The (331) surface of MgTiAu2 (Fm-3m) was studied in ML-RPBE, where its RPBE E_ad(NH2) equals -0.79 eV. tetragonal CuInSe2(110) with a tetragonal CuAlS2(103) overlayer was studied in ML-r2SCAN+rVV10 with HSE06 band edges, where its hole barrier from CuAlS2 into CuInSe2 equals -0.48 eV. Within ML-r2SCAN+rVV10, a Cd(0001)/Sn-ended orthorhombic perovskite-structured CaSnO3(010) stack (remark: this method failed a lab check) is found to have an interfacial work of separation of 0.98 J/m^2. A dilute Ta solute in Sc (P63/mmc) was studied in ML-DFT-r2SCAN, where its solution energy relative to the elemental solute equals 0.86 eV. ordered Mg0.5Cd0.5As2 (10-2) (No. 14) was studied in ML-DFT-r2SCAN, where its E_vac − E_VBM equals 4.71 eV. Within ML-DFT-r2SCAN, glassy (SiO2)0.775(Al2O3)0.124(SrO)0.101 (remark: a learned potential made the glass) is found to have a formation energy of -3.01 eV/atom. Within an ML model of a learned potential, glassy SiO2–Al2O3 (89.5 mol% SiO2, 10.5 mol% Al2O3) is found to have a specific mass of 2.25 g cm⁻³. Sc14Te6S15 (No. 15) was studied in ML-r2SCAN+rVV10, where its rigidity modulus equals 33.2 GPa. Within ML-DFT-r2SCAN, the (20-1) surface of LuZr2N3 (C2/m) is found to have a work function of 2.06 eV. Within ML-r2SCAN+rVV10 with HSE06 band edges, tetragonal GeO2(110) with a tetragonal Tb2O2Te(103) overlayer (remark: 4f levels left out) is found to have a hole barrier from Tb2O2Te into GeO2 of 3.30 eV. Li on Ca's site in Ca3SnO5 (P4/ncc) was studied in ML-r2SCAN with HSE06 band edges (remark: further charges may be stable), where its charge-state transition level (0/−1) referenced to the VBM equals 1.24 eV. Within ML-r2SCAN+rVV10, a neutral S vacancy in Ta3Ti4VS14 (C2/m) (S-rich) is found to have a formation enthalpy of 3.20 eV. a Pb(001)/FeB-structured HfSi(111) stack was studied in ML-r2SCAN+rVV10 (remark: this method failed a lab check), where its interfacial work of separation equals 1.33 J/m^2. A Mg-on-Al substitution in strontium aluminum tantalum oxide SrAlTaO5 (No. 15) was studied in ML-r2SCAN with HSE06 band edges (remark: further charges may be stable), where its charge-state transition level (0/−1) referenced to the VBM equals 1.18 eV. the magnesium vanadium telluride Mg3VTe4 (No. 139) was studied in ML-r2SCAN+rVV10, where its estimated bandgap energy equals 0.98 eV. Within ML-r2SCAN+rVV10, glassy Si42As33Se25 (at.%) (remark: a learned potential made the glass) is found to have a gravimetric density of 3.63 g cm⁻³. an Yb/ZnO(10-10) stack was studied in ML-DFT-r2SCAN, where its specific interface energy γ_i equals -6.72 J/m^2. Within ML-r2SCAN+rVV10, orthorhombic PtO2(110) with an orthorhombic perovskite BaTiO3(010) overlayer (remark: this method failed a lab check) is found to have an interfacial work of separation of 1.90 J/m^2. the thorium hafnium niobium carbide ThHfNb2C4 (No. 10) was studied in ML-DFT-r2SCAN, where its resistivity ρ at 300 K equals 43.9 micro-ohm cm. Within ML-r2SCAN with HSE06's shift, glassy Ta2O5–GeO2–PbO–TiO2 (69.5 mol% Ta2O5, 18.6 mol% GeO2, 6.8 mol% PbO, 5.1 mol% TiO2) (remark: a learned potential made the glass; this method failed a lab check) is found to have an estimated Tauc gap of 4.62 eV. BaSrHfSnO6 (311) (No. 216) was studied in ML-DFT-r2SCAN, where its surface formation energy equals 1.51 J/m^2. Within ML-r2SCAN with HSE06 band edges, a Cr-on-Ta substitution in calcium tantalum oxide Ca2Ta2O7 (No. 12) (remark: further charges may be stable) is found to have a charge-state transition level (0/−1) referenced to the VBM of 3.11 eV. Within ML-HSE06 + SOC, In0.1875Ga0.8125As/Al0.125Ga0.875As0.0625Sb0.9375 on InP(001) (remark: this method failed a lab check) is found to have a hole barrier from In0.1875Ga0.8125As into Al0.125Ga0.875As0.0625Sb0.9375 of -0.63 eV. An Al-on-Ge substitution in Zn2Si4Ge2BP3 (No. 119) was studied in ML-r2SCAN with HSE06 band edges (remark: further charges may be stable), where its charge-state transition level (0/−1) referenced to the VBM equals 0.02 eV.